Output of a DFT surrogate for known or invented materials.

At the ML-DFT-r2SCAN level, Sc$_2$HfSb (C2/m) shows a predicted band gap of 0.00 eV. At the ML-r2SCAN+rVV10 level, C$_{10}$H$_9$NO (P2$_1$) shows an electron effective mass of 5.1 m_e. According to ML-r2SCAN with hybrid band edges, the a-Zn$_{0.6}$Sc$_{0.4}$O$_{1.2}$/4H-SiC insulator-semiconductor interface (remark: a learned potential made the glass; this method failed a lab check) has an electron barrier of -0.79 eV. According to ML-HSE06 + SOC, the GaAs$_{1-x}$P$_x$ (x = 0.125)–In$_x$Al$_{1-x}$P (x = 0.25) heterointerface, strained to GaAs (001) (remark: this method failed a lab check) has a hole barrier from the first layer into the second of 0.79 eV. At the ML-DFT-r2SCAN level, Ga2PoS4 (I4/m) shows an electronic permittivity of 6.98. According to ML-DFT-r2SCAN, Gd$_2$Ti$_3$O$_8$Cl$_2$ (R-3) has a hole mass of 2.65 m_e. According to ML-DFT-HSE06, substitutional Re on the W site (Re$_\text{W}$) in ordered W$_{0.5}$Mo$_{0.5}$Se$_2$ (Cmm2) (remark: further charges may be stable) has a transition level above valence band (+1/0) of 1.09 eV. At the ML-r2SCAN+rVV10 level, a neutral vacant Ag site (Va$_\text{Ag}$) in Ag$_2$CdSiTe$_2$S$_2$ (C2) (Ag-rich) shows a formation energy of 0.38 eV. At the ML-r2SCAN with HSE06 band edges level, a Ba-on-Mo antisite defect (Ba$_\text{Mo}$) in BaCaMgMoO$_6$ (R3) (in the growth that favours it most) (remark: further charges may be stable) shows a formation energy with Fermi level in mid gap of 6.10 eV. According to ML-r2SCAN+rVV10, an YGe$_3$ (010) [Cmcm]/HfO$_2$ (10-1) [P2$_1$/c] stack (remark: this method failed a lab check) has a work of separation of 1.76 J/m². According to ML-DFT-r2SCAN, W$_3$Mn$_2$Co(105) surface (P4/mmm) has a work function of 4.82 eV. At the ML-DFT-r2SCAN level, a Fe contact on Cd$_2$SeTe (001) shows an interface energy of 3.10 J/m².